Calculated results with some random noise added

ferroelectric orthorhombic hafnia, Si–Sc defect pair (Si_Hf–Sc_Hf) | approximate HSE06 | (−/2−) thermodynamic transition level below the conduction band edge 0.78 eV
α-Al2O3 (R-3c), C on Al's site next to Zn on Al's site | approximate HSE06 (remark: C_Al–Zn_Al(-3) has rearranged away from the named sites; the host may rearrange around C_Al–Zn_Al(-3); C_Al–Zn_Al(-6) has rearranged away from the named sites; the host may rearrange around C_Al–Zn_Al(-6); C_Al–Zn_Al(-6) may not be converged) | (3−/6−) thermodynamic transition level below the conduction band edge 1.87 eV
HZO (HfZrO4) (Pc), H–vacancy defect pair (H_i–V_Hf), an ordered alloy | approximate HSE06 (remark: v_Hf–H_i(-5) may not be converged) | (3−/5−) thermodynamic transition level below the conduction band edge 0.74 eV
silicon-I, Te-vacancy complex (V_Si–Te_Si) | approximate HSE06 | (+/0) thermodynamic transition level below the conduction band edge 0.34 eV